Output of a DFT surrogate for real and hypothetical materials (not first-principles results)

With ML-r2SCAN+rVV10, we obtain for the 1L-MoS2/Cu(100) interface a unrelaxed work of separation of 1.12 J/m². With ML-r2SCAN+rVV10, we obtain for the 1L-ZrS3/Cu(110) interface a unrelaxed work of separation of 1.98 J/m². With ML-r2SCAN+rVV10, we obtain for monolayer MoSe2 on NiSi2(111) a unrelaxed work of separation of 0.39 J/m². With ML-r2SCAN+rVV10, we obtain for the 1L-WSSe (Se side down)/graphite interface a unrelaxed work of separation of 0.33 J/m². With ML-r2SCAN+rVV10, we obtain for the 1L-WSi2N4/Ni(111) interface a unrelaxed work of separation of 0.51 J/m². Calculations on the 1L-TiS3/TiTe2 interface with ML-r2SCAN+rVV10 yield a unrelaxed work of separation of 0.29 J/m². With ML-r2SCAN+rVV10, we obtain for the 1L-WSe2/Td-MoTe2 interface a unrelaxed work of separation of 0.27 J/m². With ML-r2SCAN+rVV10, we obtain for the 1L-MoSe2/NiSi2(110) interface a unrelaxed work of separation of 0.37 J/m².